Surrogate-model predictions for known or invented materials (not calculations):

At the ML-r2SCAN+U and HSE06 level, CuNi2MoO6 [R3] shows a largest longitudinal e of 2.27 C/m².
At the ML-r2SCAN+rVV10 level, Fm-3m Mg2Si(111) on P4/mmm PdHg(111), fit 4 shows a shortest distance across of 2.46 Å.
At the ML-r²SCAN level, Ca2AuBi [Cmcm] shows a lowest plasmon of 11.2 eV.
According to ML-r²SCAN, NaMo3N4 [P-3m1] has a lowest plasmon of 7.9 eV.
At the ML-r²SCAN level, germanium disulfide [Fd-3m] shows a vibrational free energy (1000 K) of -317 meV/atom.
According to ML-r2SCAN+rVV10 and r2SCAN, Rb3BAs2 [C2/c] has an electron polaron binding of 37 meV.
At the ML-r²SCAN level, TiTa8 [I4/mmm] shows a lowest plasma frequency of 5.65 eV.
At the ML-r2SCAN+U level, iridium tetrafluoride [Fdd2] shows a largest atomic moment of 0.51 μB.
At the ML-r2SCAN+rVV10 level, ScI2Br [P2/c] shows a vibrational free energy (200 K) of -18.1 meV/atom.
According to ML-r2SCAN+rVV10, BaAsC [C2/m] has a reflectance (550 nm) of 28.7 %.
According to ML-r²SCAN, Y3SbO7 [Cmcm] has an electron polaron binding of 156 meV.
According to ML-r2SCAN+rVV10, KLiSnAs2 [C2/m] has a minimum lattice thermal conductivity of 0.486 W/(m K).
At the ML-r²SCAN level, NaMgP3 [Cmcm] shows a Debye temperature of 371 K.
At the ML-r²SCAN level, I2In3Ge [Fmmm] shows a least unscreened plasma energy over polarisations of 2.26 eV.
At the ML-r²SCAN level, Sr2Sn3AsIr3 [Fmmm] shows a permittivity at 633 nm (ε1) of 1.5.
At the ML-r²SCAN level, Hf2Ga [I4/mmm] shows a vibrational free energy (50 K) of 22.3 meV/atom.
According to ML-r2SCAN+rVV10, C4H2RbN3O4 [P2_1/c] has an elastic constant (C44) of 9.4 GPa.
According to ML-r2SCAN+rVV10, TaAs2(10-1)/In(001) has a shortest distance across of 2.70 Å.
According to ML-r2SCAN+rVV10 with HSE06 band edges, Bi2Se3(0001) on hexagonal MoS2(0001) has a conduction offset (film less substrate) of -1.33 eV.
According to ML-r²SCAN, Tl3Ga7S12 [P2_1] has an electron mass (along c) of 0.97 m_e.
At the ML-r²SCAN level, Y5Au4Mn [P4/mmm] shows a least unscreened plasma energy over polarisations of 3.34 eV.
At the ML-r²SCAN level, ScZrP [P-62m] shows a predicted band gap with spin-orbit coupling of 0.00 eV.
At the ML-r²SCAN level, Hf8Ti2MnGe7 [P-4m2] shows a size of the spin polarisation at Fermi level of 0.6 %.
At the ML-r2SCAN+rVV10 level, Li2ScAlS4 [Pmn2_1] (at 300 K) shows a heat capacity weighted anharmonic linewidth percent of frequency of 1.40.
At the ML-r²SCAN level, ScHfGaAu [R3m] shows a Poisson ratio of 0.342.
At the ML-r²SCAN level, HfZr3C4 [Pm-3m] shows a hydrostatic bulk modulus of 236 GPa.
At the ML-r²SCAN level, AgGaCr4Se8 [F-43m] (at 300 K) shows a heat capacity weighted anharmonic linewidth percent of frequency of 0.86.
According to ML-r2SCAN+rVV10, KAgPbCl6 [Cm] has a distance to the next valence band of 0.131 eV.
According to ML-r²SCAN, Sm4Zn5P [Pmmn] has a density of 7.30 g/cm³.
At the ML-r2SCAN+rVV10 level, Rb2HgGeO4 [I-42m] shows a hole mass (in the ab plane) of 3.4 m_e.
At the ML-r²SCAN level, Ag3Hf2F14 [C2/m] shows a predicted least direct gap slope with log volume of 0.06 eV.
At the ML-r2SCAN+U level, manganese(II) metaphosphate [C2/c] shows a magnon bandwidth of 1.38 meV.